Estimates for ideal, clean interfaces

| Compound | Functional | Remark | Work of separation W_sep [J m⁻²] |
|---|---|---|---|
| silver hexafluoroantimonate (100) (Ia3̄) covered by calcium oxide (100) (Fm3̄m) | ML-predicted r2SCAN+rVV10 | - | 1.04 |
| zinc cyanamide (110) (I4̄2d) covered by titanium silicon carbide (0001) (P6₃/mmc) | ML-predicted r2SCAN+rVV10 | this method failed a lab check: work of separation | 2.33 |
| LaNi₂(100) (Fd3̄m) covered by niobium digermanide (101̄1) (P6₂22) | ML-predicted r2SCAN+rVV10 | - | 2.97 |
| Fm-3m CdF2(111) on R-3c InF3(0001) | ML-predicted r2SCAN+rVV10 | - | 0.51 |
| Pnnm FeSe2(010) on R3m Sb2TeSe2(0001) | ML-predicted r2SCAN+rVV10 | - | 0.34 |
| aluminum(111) (Fm3̄m) covered by Nb₃Si₂(100) (P4/mbm) | ML-predicted r2SCAN+rVV10 | - | 3.3 |
| tin dioxide (100) (P4₂/mnm) covered by PaIr₃(110) (Pm3̄m) | ML-predicted r2SCAN+rVV10 | this method failed a lab check: work of separation | 3.04 |
| R-3m B13C2(01-15) on P4/nmm LaOCl(001) | ML-predicted r2SCAN+rVV10 | this method failed a lab check: work of separation | 0.65 |
| SrP(101̄0) (P6̄2m) covered by indium monosulfide (100) (Pnnm) | ML-predicted r2SCAN+rVV10 | - | 1.16 |
| sodium iodide (100) (Fm3̄m) covered by tin(IV) fluoride (001) (I4/mmm) | ML-predicted r2SCAN+rVV10 | - | 0.19 |
| gold(110) (Fm3̄m) covered by titanium monoboride (210) (Pnma) | ML-predicted r2SCAN+rVV10 | - | 3.16 |
| barium sulfide (100) (Fm3̄m) covered by yttrium orthosilicate (101̄) (C2/c) | ML-predicted r2SCAN+rVV10 | - | 1.17 |
| P42/mnm IrO2(101) on Immm Nb3B4(001) | ML-predicted r2SCAN+rVV10 | - | 5.09 |
| praseodymium aluminate (0001) (R3̄c) covered by titanium aluminum carbide 312 (0001) (P6₃/mmc) | ML-predicted r2SCAN+rVV10 | this method failed a lab check: work of separation | 2.1 |
| molybdenum trioxide (100) (Pnma) covered by calcium hydride (011) (Pnma) | ML-predicted r2SCAN+rVV10 | - | 0.92 |
| lead sesquioxide (100) (P2₁/c) covered by ScRh₃(110) (Pm3̄m) | ML-predicted r2SCAN+rVV10 | this method failed a lab check: work of separation | 2.49 |
| NbGa₃(101) (I4/mmm) covered by chromium monoboride (021) (Cmcm) | ML-predicted r2SCAN+rVV10 | - | 4.42 |
| zirconium monotelluride (101̄0) (P6̄m2) covered by molybdenum diboride (101̄4) (R3̄m) | ML-predicted r2SCAN+rVV10 | - | 1.04 |
| Fm-3m BaO(100) on R-3m Ca2PI(10-14) | ML-predicted r2SCAN+rVV10 | - | 0.59 |
| ThIr₅(0001) (P6/mmm) covered by Cu₃Sn(100) (Pmmn) | ML-predicted r2SCAN+rVV10 | - | 3.89 |
| YAg(100) (Pm3̄m) covered by lithium(111) (Im3̄m) | ML-predicted r2SCAN+rVV10 | - | 1.67 |
| I4/mmm SnF4(001) on P63/mmc WS2(0001) | ML-predicted r2SCAN+rVV10 | - | 0.19 |
| SiC₂N₄(111) (Pn3̄m) covered by cadmium telluride (111)B (F4̄3m) | ML-predicted r2SCAN+rVV10 | - | 0.84 |
| rhodium silicide (110) (P2₁3) covered by titanium diboride (101̄2) (P6/mmm) | ML-predicted r2SCAN+rVV10 | - | 3.59 |